Crystal  Method  Remark  Result
Y0.5Bi0.5ScO3/CaZr0.5Ti0.5O3 on K0.5Na0.5TaO3(001)  an ML model of a dielectric-dependent hybrid + SOC  this method failed a lab check  hole barrier from the first layer into the second 1.23 eV
InSiTe glass (atomic ratio In:Si:Te = 18:33:49)  ML-r²SCAN with HSE06's shift  a learned potential made the glass; this method failed a lab check  predicted Tauc gap 0.83 eV